Estimates from a network trained on simulations (not calculations):

According to ML-DFT (r2SCAN), the (10-11) surface of YMgPt4Al2 (R-3m) has a surface energy σ of 1.5 J m-2.
According to ML-r²SCAN+rVV10 with HSE06 band edges, the ZnF2 (101)/Y2O3 (110) interface has a valence band offset ΔEv (positive if lower in the substrate) of -1.7 eV.
At the ML-DFT (r2SCAN) level, cubic VLu4P3O16 (P213) (300 K) shows an isotopically pure κph of 2.1 W/mK.
At the ML-DFT (r2SCAN) level, the Cu_Ni–Ni_Cu double antisite in tetragonal Ga5Cu2Ni3 (P4/mmm) (charge: 0) shows an energy cost of swapping two nearby atoms of 0.0 eV.